Rough figures, taken from calculations and perturbed at random

| crystal | case | functional | remark | result |
|---|---|---|---|---|
| zircon-type HfO₄Si | interstitial Co (Coᵢ) diffusion, neutral charge state, unpaired electrons: 1 | approximate r²SCAN | - | migration barrier (along [0 0 1]) 0.78 eV |
| α-Al₂O₃ | interstitial Cu neighboring a substitutional Mg impurity at the Al site (Cuᵢ–Mg(Al)) | approximate HSE | Mg_Al–Cu_i can rearrange into a lower defect | transition level above valence band (+1/0) 3.2 eV |